Machine-learning estimates, not calculations

With estimated r2SCAN+rVV10, we obtain for Im-3m Ra(110) on Pm-3m VIr3(100) a work of separation of 2.48 J/m2.

Calculations on Fm-3m NbN(100) on P-3m1 Ta2C(0001) with estimated r2SCAN+rVV10 yield a work of separation of 3.51 J/m2.

With estimated r2SCAN+rVV10, we obtain for TaN(10-11) [P-6m2] deposited on trigonal Si3N4(10-10) (remark: this method failed a lab check: work of separation) a work of separation of 3.6 J/m2.

Calculations on GaAs(110) deposited on Rb2PtCl6(110) with estimated r2SCAN+rVV10 yield a work of separation of 0.32 J/m2.

With estimated r2SCAN+rVV10, we obtain for Pnnm CrB4(101) on P63mc PbI2(0001) (remark: this method failed a lab check: work of separation) a work of separation of 0.43 J/m2.

Calculations on Sc3InN(111) deposited on V2GaC(0001) with estimated r2SCAN+rVV10 yield a work of separation of 4.03 J/m2.

With estimated r2SCAN+rVV10, we obtain for the Ir(001)/ScB2(10−11) interface (remark: this method has passed no lab check, and failed one on pairs that react) a work of separation of 4.74 J/m2.

Calculations on the Rh(111)/LaInO3(100) interface with estimated r2SCAN+rVV10 (remark: this method failed a lab check: a work of adhesion's change between two substrates) yield a work of separation of 1.87 J/m2.

Calculations on Pt2Si3(0001) deposited on Ti9Se2(100) with estimated r2SCAN+rVV10 yield a work of separation of 3.81 J/m2.

With estimated r2SCAN+rVV10, we obtain for Mo(110) deposited on Nb5Te4(110) a work of separation of 2.26 J/m2.

Calculations on I-42m Cu2WS4(001) on P-3m1 SrMg2As2(0001) with estimated r2SCAN+rVV10 yield a work of separation of 0.45 J/m2.

With estimated r2SCAN+rVV10, we obtain for WN(10-10) deposited on MgSiAs2(100) (remark: this method failed a lab check: work of separation) a work of separation of 1.02 J/m2.